the GaAs$_{0.625}$P$_{0.375}$/In$_{0.375}$Al$_{0.625}$As$_{0.75}$P$_{0.25}$ interface, pseudomorphic on Al$_{0.5625}$Ga$_{0.4375}$As(110) was studied in ML-HSE06 with spin–orbit coupling (remark: this method failed a lab check), where its hole barrier from GaAs$_{0.625}$P$_{0.375}$ into In$_{0.375}$Al$_{0.625}$As$_{0.75}$P$_{0.25}$ equals 0.16 eV.
Within ML-DFT (r2SCAN), the (101) surface of In3GaAs4 (I-42m) (from the bulk band edges) is found to have an ionization potential (IP) of 4.91 eV.
Within ML-r2SCAN on a learned potential's paths, Zn interstitial migration in Na$_4$Zn$_3$Pb$_6$S$_{11}$ (sodium zinc lead sulfide) (Fm$\bar{3}$m) (ion charge: 2, path: the easiest) is found to have a migration barrier of 0.74 eV.
A native Bi interstitial in half-Heusler NdNiBi was studied in ML-hybrid DFT (HSE06) (remark: further charges may be stable; 4f levels left out), where its donor level (+1/0) above E$_v$ equals 0.25 eV.
La$_{0.62}$Al$_{0.3}$Sr$_{0.08}$O$_{1.14}$N$_{0.22}$ glass was studied in ML-r2SCAN+rVV10 (remark: a learned potential made the glass), where its density equals 5.42 g/cm3.
ZrO$_2$–HfO$_2$–MgO glass (43 mol% ZrO$_2$, 38 mol% HfO$_2$, 19 mol% MgO) was studied in ML-r2SCAN+rVV10 (remark: a learned potential made the glass), where its density equals 6.81 g/cm3.
crystalline Hf$_3$Zr deposited on a-Al$_2$O$_3$ was studied in ML-DFT (r2SCAN) (remark: a learned potential made the glass; this method failed a lab check), where its WF_eff equals 3.60 eV.
Within ML-DFT (r2SCAN), Hf2N2Te (P63/mmc) is found to have an average linear thermal expansion coefficient at 300 K of 7.7 ppm/°C.
a ScPt$_3$/SiGe(100) stack was studied in ML-DFT (r2SCAN), where its interface energy per unit area equals -0.04 J m-2.
Within ML-r2SCAN+rVV10 with HSE06 band edges, the RbAu(110) [Pm$\bar{3}$m]/InP(110) [F$\bar{4}$3m] interface is found to have a hole barrier from RbAu into InP of 0.43 eV.
Within ML-r2SCAN+rVV10, Si$_{0.1}$B$_{0.7}$H$_{0.2}$ glass (density 1.875 g/cm³) (remark: a learned potential made the glass) is found to have a tensile modulus of 143 GPa.
the In$_{0.1875}$Al$_{0.625}$Ga$_{0.1875}$As/In$_{0.25}$Al$_{0.75}$As$_{0.5625}$P$_{0.4375}$ interface, pseudomorphic on Ge(110) was studied in ML-HSE06 with spin–orbit coupling (remark: this method failed a lab check), where its hole barrier from In$_{0.1875}$Al$_{0.625}$Ga$_{0.1875}$As into In$_{0.25}$Al$_{0.75}$As$_{0.5625}$P$_{0.4375}$ equals 0.33 eV.
Within ML-r2SCAN+rVV10, AlZr$_3$SnSiSe$_3$ (Pmn2$_1$) is found to have a K$_0$ of 110 GPa.
Within ML-r2SCAN+U, Mg2VO4 (I41/amd) is found to have a m$_e$* of 5.7 m0.
Zr$_3$NiCo$_2$ intermetallic (Cmmm) was studied in ML-DFT (r2SCAN), where its free-carrier plasma frequency equals 4.05 eV.
Within ML-hybrid DFT (HSE06), an Al substitutional on Mg in Cu$_2$MgSiS$_4$ (Pmn2$_1$) (remark: further charges may be stable) is found to have an acceptor level (0/-1) above E$_v$ of 2.66 eV.
Within ML-RPBE, the (10$\bar{1}$1) face of YPt$_3$ intermetallic (P6$_3$/mmc) is found to have a RPBE-calculated adsorption energy E$_{ads}$ for CO of -1.85 eV.
Within ML-r2SCAN+rVV10, Cs$_4$VSe$_4$ (cesium vanadium selenide) (P$\bar{4}$3n) (remark: without LO-TO splitting) is found to have an ω$_{max}$(Γ) of 316 cm-1.
Within ML-r2SCAN+rVV10, Ru$_2$B$_3$(10$\bar{1}$2) [P6$_3$/mmc] on top of DyCl$_3$(001) [Cmcm] (remark: this method failed a lab check) is found to have an ideal work of separation of 0.49 J m-2.
NaRhO$_2$(0001) [R$\bar{3}$m] on top of Sr$_2$TiO$_4$(110) [I4/mmm] was studied in ML-r2SCAN+rVV10 (remark: this method failed a lab check), where its ideal work of separation equals 0.74 J m-2.
the In$_{0.3125}$Ga$_{0.6875}$As$_{0.75}$Sb$_{0.25}$/InAs interface, pseudomorphic on GaSb(001) was studied in ML-HSE06 with spin–orbit coupling (remark: this method failed a lab check), where its hole barrier from In$_{0.3125}$Ga$_{0.6875}$As$_{0.75}$Sb$_{0.25}$ into InAs equals 0.36 eV.
Within ML-DFT (r2SCAN), non-crystalline Fe$_{67}$Cr$_{21}$B$_9$Si$_3$ (remark: a learned potential made the glass) is found to have a density of 7.17 g/cm3.
a PdGa$_5$/AlSb(110) stack was studied in ML-r2SCAN with HSE06 band edges (remark: this method failed a lab check), where its Φ$_{Bn}$ equals 1.06 eV.
Within ML-DFT-PBEsol, the (010) face of RhRe intermetallic (Cmmm) is found to have an E$_{vac}$ − E$_F$ of 4.97 eV.